Machine-learning estimates, not calculations

Q: What does ML-estimated r2SCAN+rVV10 give for Imma Ca3GeO(121) on Pm-3m TlCl(110)?
A: The separation work is 1 J m⁻².

Q: What does ML-estimated r2SCAN+rVV10 give for cubic TaRuSb(110) with a cubic VIr₃(110) overlayer (remark: this method failed a lab check: work of separation)?
A: The separation work is 4.2 J m⁻².

Task: estimate the ML-estimated r2SCAN+rVV10 result for cubic cobalt disilicide (110) with a cubic TbHg(100) overlayer.
Answer: separation work 3.4 J m⁻²

Task: estimate the ML-estimated r2SCAN+rVV10 result for orthorhombic Sr₂SnS₄(100) with a trigonal magnesium iodide (0001) overlayer.
Answer: separation work 0.2 J m⁻²

Task: estimate the ML-estimated r2SCAN+rVV10 result for P-3m1 Ni2In3(10-10) on Pm-3m HfRu(111).
Answer: separation work 3.8 J m⁻²

Task: estimate the ML-estimated r2SCAN+rVV10 result for tetragonal titanium trialuminide (112) with a hexagonal SrAg₅(112̄1) overlayer.
Answer: separation work 2.1 J m⁻²

Q: What does ML-estimated r2SCAN+rVV10 give for monoclinic Al₂Ge₂O₇(111̄) with a cubic HoTl(110) overlayer (remark: this method failed a lab check: work of separation)?
A: The separation work is 1.7 J m⁻².

Task: estimate the ML-estimated r2SCAN+rVV10 result for tetragonal germanium dioxide (100) with a rhombohedral Ba₃W₂O₉(112̄0) overlayer.
Answer: separation work 0.6 J m⁻²

Task: estimate the ML-estimated r2SCAN+rVV10 result for P3121 BaZnO2(0001) on R-3m MgAl2Se4(0001).
Answer: separation work 0.2 J m⁻²

Task: estimate the ML-estimated r2SCAN+rVV10 result for trigonal tin disulfide (0001) with a hexagonal NbAu₂(112̄0) overlayer (remark: this method failed a lab check: work of separation).
Answer: separation work 1.3 J m⁻²

Task: estimate the ML-estimated r2SCAN+rVV10 result for Cmcm YGe(010) on P63/mmc Nb2GaC(0001).
Answer: separation work 3.6 J m⁻²

Task: estimate the ML-estimated r2SCAN+rVV10 result for cubic magnesium silicide (111) with a cubic Mo₃Ga(111) overlayer (remark: this method failed a lab check: work of separation).
Answer: separation work 2.5 J m⁻²